Estimated by a model fitted to DFT

Compound & Space group & System & Functional & Remark & Result \\
\hline
monoclinic ordered Hf₀.₅Zr₀.₅O₂ & No. 7 & manganese–gallium complex (Mnᵢ–Ga_Zr), an ordered alloy & estimated HSE06 hybrid DFT & shallow levels aren't counted & (4+/3+) level relative to the valence band maximum 0.83 eV \\
4H-SiC & P63mc & vanadium (V, which isn't a vacancy) on Si's site next to vanadium (V, which isn't a vacancy) on Si's site & ML-HSE06 hybrid DFT & shallow levels aren't counted & (+/0) level relative to the valence band maximum 0.93 eV \\